Estimates, from a fitted model

# ML-estimated dielectric constant ε_∞; ML-estimated static dielectric constant; ML-estimated band gap [electronvolts]; ML-estimated volume per atom [Å^3]
CoTe3 (Im-3, cubic) = 24.3, 25, 0.21, 24.1
Mn2ISe4 (Pnma, orthorhombic) = 8.6, 14, 1.5, 25.7
Al3Au3Se8 = 7.7, 11, 1.7, 24.7
Cd2Cu(ClO)2 = 4.40, 9, 2.2, 16.89
Cr2Cd4Hg3Te10 = 10.7, 16, 0.66, 30.8
ScI2.96Br0.04 = 4.78, 7.6, 2.6, 38.4
Sr4MgSi2N6 = 4.58, 16, 3.1, 15.31
BaGeP2 = 9.0, 17, 1.5, 25.8
Ti3N4 = 13.0, 69, 0.9, 9.56
K0.75Tl0.25Cl = 2.69, 8, 5.2, 31.7
La2Ni0.8Cr0.2O4.13 = 4.52, 25, 3.2, 13.89
TlZnCl3 = 3.39, 12, 4.5, 26.8
LiNbSiO5 (Pnma, orthorhombic) = 3.64, 16, 4.4, 11.62
Sr3Sc2O6 = 3.69, 21, 4.8, 14.89
PN (Pnnm, orthorhombic) = 5.6, 10, 2.7, 13.26
Lu2CuO4 = 5.8, 16, 1.6, 11.93
AlSe = 6.3, 8, 2.3, 24.3
CaCu2S4Ge = 6.2, 10, 2.5, 20.1
Rb2BaCr2O8 = 3.42, 10, 2.8, 16.68
Tl2HgO2 = 6.8, 14, 1.9, 20.7
NaBrGeO5 = 2.93, 7.3, 4.8, 13.97
GeBi4Se8 = 20.2, 80, 0.46, 27.3
Cd0.85Zn0.15O = 5.1, 18, 2.5, 12.60
ZrSb3Br9Cl4 = 4.52, 13, 2.8, 32.9
Ge2SnS6 = 5.3, 9, 3.0, 25.1
Zn0.6Ni0.4S = 7.2, 11, 1.2, 17.78
Sn0.99Ge0.01I4 = 5.1, 6.4, 2.3, 46.0
Ti0.95Fe0.25Ge0.05S2 = 13.9, 24, 0.24, 17.85
YbGaO3 = 3.91, 18, 3.9, 11.23
MgScInTe4 = 8.1, 15, 1.1, 31.7
KHfF5 = 2.09, 7.5, 9.3, 14.52